Output of a DFT surrogate for real and hypothetical materials (not first-principles results)

ML-r²SCAN run on amorphous Se74La26 oxynitride with 19% N (remark: a learned potential made the glass) finished: energy of formation = -1.8 eV atom⁻¹